Output of a DFT surrogate for real and hypothetical materials (not first-principles results):

| Crystal | Space group | Method | Remark | Estimated Eg [eV] |
|---|---|---|---|---|
| trigonal ZnInSbTe | P3m1 | ML-HSE06 | - | 0.91 |
| monoclinic LaFe3O6 | P2_1/c | ML-HSE06 | - | 3.18 |
| trigonal Fr6Nb3Sb3I4Br22 | P3m1 | ML-HSE06 | - | 1.38 |
| orthorhombic Rb4PdTe2F2 | Cmmm | ML-DD-r²SCANH with spin-orbit coupling | - | 1.85 |
| LiLa2VO6 | P21/c | ML-HSE06 | - | 3.45 |
| monoclinic Ba2DyCl7 | P2_1/c | ML-HSE06 | 4f levels left out | 6.23 |
| monoclinic Co15AsN16 | C2/m | ML-HSE06+D3 | - | 0.00 |
| PdTi7W16O64 | R3 | ML-HSE06 | - | 2.84 |